Estimated by a model fitted to DFT

When R3m NiS(11-20) covered by P4/mbm Ta3B2(100) is calculated with estimated r²SCAN+rVV10, the work of separation per unit area is 3.33 J/m².